Values estimated by a neural network for real and hypothetical materials (not first-principles results)

When the Na₂Sn(OH)₆ bilayer is calculated with ML-r2SCAN+rVV10 (remark: this method failed a lab check), the separation energy per unit area is 0.434 J/m2.
We ran ML-r²SCAN on BaIrAl₂ (Cmcm) and found that its bulk modulus B0 is 60 GPa.
We ran ML-r2SCAN+rVV10 on CsLiHAuCl₆ (P1̄) and found that its bulk modulus B0 is 14.1 GPa.
When PbSnTeO₆ (P3̄1c) is calculated with ML-r2SCAN+U, the me* is 0.44 m_e.
When P4/nmm ThOTe(001) on Fd-3m Ge(100), fit 2 is calculated with ML-r2SCAN+rVV10 with HSE06 band edges, the valence-band edge of ThOTe above that of Ge is -0.76 eV.
We ran ML-r²SCAN on B₆Sb (R3̄m) (at T = 300 K) and found that its isotopically pure lattice thermal conductivity is 111 W/mK.
We ran ML-r²SCAN on BaBi₂InO₆(O₂) (P2/m) (at T = 300 K) and found that its isotopically pure lattice thermal conductivity is 3.6 W/mK.
When Sc₂Mg₂Ag (I4/mmm) is calculated with ML-GGA-PBEsol, the ρ(300 K) is 31.5 μΩ·cm.
We ran ML-r²SCAN on GdLu₃Sc₃InO₁₂ (Pnma) and found that its electronic dielectric constant is 4.39.
When the (100) face of CuSn (C2/m) is calculated with ML-r2SCAN+rVV10, the vacuum work function is 4.47 eV.
We ran ML-HSE06 with spin-orbit coupling where it matters, over all directions on SrGe2O5 (Cmce) and found that its me* is 0.33 m_e.
When La8Mg8TaNb7AlZn7 (Pmmm) is calculated with ML-r²SCAN, the enthalpy of formation is -0.08 eV atom⁻¹.